LaAl0.42Ni4.58    ML-estimated Young modulus    160 GPa
The ML-estimated Youngs modulus of Hf0.2Co0.8 is 230 GPa at ambient temperature.